A machine-learned model estimated all of the following values to approximate the stated functional; they are not calculations or measurements. Some random noise has been added.

What does ML-estimated HSE06 give for the pair binding strength (energy by which the neutral pair lies below its separate neutral constituents) of one Pt atom in place of a host Si atom next to a substitutional Cl atom in Si (Fd-3m)? 2.5 eV.
Here the complex binding energy (sum of the two neutral formation energies minus that of the neutral pair) for the first-neighbour pair formed by the Cu-on-Si substitution and a substitutional Mg atom in silicon is given by ML-estimated HSE06 as 1.17 eV.
Here the binding energy (separated minus paired, all defects neutral) for the 1NN complex of Ag substituting for Ge with one Bi atom in place of a host Si atom in SiGe, ordered as zinc blende (the real alloy is random) is given by ML-estimated HSE06 as 1.9 eV.
ML-estimated HSE06 neutral-pair binding energy (positive when the pair is more stable than its separate neutral parts) for Zn occupying one Si site and La substituting for Ge on neighbouring sites in SiGe (F-43m): 1.49 eV.
Our ML-estimated HSE06 estimate of the binding energy (drop in energy from two distant neutral defects to one neutral pair) for a defect pair in silicon with an interstitial Ag atom next to a single Fe interstitial is 0.6 eV.
ML-estimated HSE06 predicts the pair binding energy (energy of the isolated neutral defects minus that of the neutral pair) for an extra Nb atom between lattice sites immediately neighbouring the O_i defect in SiGe, ordered as zinc blende (the real alloy is random) to be 0.5 eV.
For Ge (Fd-3m) containing interstitial Cr attached to the vacancy-dopant cluster B3V, we find the ML-estimated HSE06 interstitial trapping energy (energy before capture minus energy after, neutral charge states throughout) to be about 4.1 eV.
The pair binding energy (neutral charge states, negative if unbound) obtained with ML-estimated HSE06 for the Bi_Ge substitutional defect in the first coordination shell of the Pd_Ge substitutional defect in SiGe (F-43m) is 1.6 eV.
[ML-estimated HSE06] The pair dissociation energy (energy needed to split the neutral pair into isolated neutral defects) for a pair of adjacent defects in SiGe, ordered as zinc blende (the real alloy is random) comprising the W interstitial and Y at a site normally held by Si is 2.0 eV.
With ML-estimated HSE06, the pairing energy (isolated neutral defects minus neutral pair, positive if bound) for the 1NN complex of an extra Ru atom between lattice sites with one Ti atom in an interstitial position in Ge is about 1.8 eV.
ML-estimated HSE06 cluster binding energy (isolated neutral vacancy and dopants minus the neutral cluster) for a monovacancy with two Be and one Sb substituted in its first shell in silicon: 5.1 eV.
Checked the ML-estimated HSE06 binding energy for a pair of adjacent defects in germanium comprising the Pt_i defect and Be on the Ge sublattice (remark: all defects neutral) and got 1.61 eV.
Entry for a vacancy left by a missing Si atom and Co at a site normally held by Ge on neighbouring sites in SiGe, ordered as zinc blende (the real alloy is random): ML-estimated HSE06 neutral binding energy (referenced to the two isolated neutral defects, positive if pairing is favoured) = about 1.74 eV.
Evaluating the pairwise binding energy for a defect pair in SiGe, ordered as zinc blende (the real alloy is random) with the W_Ge substitutional defect next to the Be_Si substitutional defect (remark: all defects neutral) with ML-estimated HSE06 gives 0.6 eV.
For interstitial Ag with substitutional Ba on the Si site as its nearest neighbour in SiGe, ordered as zinc blende (the real alloy is random), we find the ML-estimated HSE06 binding energy (drop in energy from two distant neutral defects to one neutral pair) to be about 2.44 eV.
